Machine-learning estimates for known or invented materials

BePd on GaAs(001) was studied in ML-r2SCAN meta-GGA, where its specific interface energy γ_i equals 1.0 J/m².

the Sc-Ti-Mn-Cu compound ScTi₃Mn₈Cu₂ in R3m, #160 was studied in ML-r2SCAN meta-GGA, where its bare plasma frequency ω_pl equals 1.9 eV.

LiZn₃PN₄ in P4̄3m, #215 was studied in ML-r2SCAN meta-GGA, where its static dielectric constant ε_0 equals 12.

Within ML-r2SCAN+rVV10 with HSE06 band edges, a film of SrCaGe(001) on GaAs(111)A, fit 3 is found to have a valence band lineup (SrCaGe measured from GaAs) of 0.3 eV.